Calculated results with some random noise added

formula, space group, case, functional, result
alpha-Al2O3, R-3c, Zn at a site normally held by Al with F on the O sublattice as its nearest neighbour, approximate HSE06, complex binding energy for total charge -2 0.73 eV
2H-MoS2, P63/mmc, F_S-V_Mo complex, approximate HSE06, charge-conserving binding energy for F_S(0) + v_Mo(-1) → F_S–v_Mo(-1) 2.55 eV